# Properties predicted by machine learning for possibly hypothetical materials (not simulated directly)

Within ML-r²SCAN+rVV10, amorphous W24Te76 (remark: a learned potential made the glass) is found to have an E-modulus of 27 GPa.

Within ML-r²SCAN+rVV10, amorphous (TeO2)0.637(Al2O3)0.25(SiO2)0.112 (remark: a learned potential made the glass) is found to have an E-modulus of 62 GPa.

amorphous W0.77Zr0.23O2.119N0.434 was studied in ML-r²SCAN+rVV10 (remark: a learned potential made the glass), where its E-modulus equals 67 GPa.

Within ML-r²SCAN+rVV10, amorphous Sn76In19Cu5 oxide (remark: a learned potential made the glass) is found to have an E-modulus of 123 GPa.